1. orthorhombic GeSCl₂ (space group Pnna): ML-r2SCAN meta-GGA CBM effective mass 0.8 m_0
2. wurtzite-derived Zn₃WN₄, at 300 K: ML-r2SCAN meta-GGA lattice thermal conductivity κ_pure of isotopically pure material 40 W m⁻¹ K⁻¹
3. triclinic Sn₁₈Ge₅F₅₆ (space group P1̄): ML-r2SCAN+rVV10 CBM effective mass 1.9 m_0
4. amorphous Ta56Mg44 oxynitride with 36% N: ML-HSE06 hybrid DFT (remark: a learned potential made the glass) predicted bandgap energy with band tails included 3.5 eV
5. C10H10AgClN4O4S (space group P21212): ML-r2SCAN+rVV10, quasi-harmonic to first order mean linear thermal expansion coefficient at 300 K from r2SCAN 19 ppm/K
6. Ga₀.₄₉Sn₀.₂₃Si₀.₁₇Ge₀.₁₁Ox glass: ML-r2SCAN+rVV10 (remark: a learned potential made the glass) E 101 GPa
7. monoclinic LiTlMnCl₄ (space group P2₁/m): ML-r2SCAN+U+rVV10 effective mass of holes 2.6 m_0
8. Y6WO12 (space group R-3), V on W's site, in the growth that favours it most: ML-r2SCAN with HSE06 band edges (remark: further charges may be stable) defect formation energy at mid-gap 0.9 eV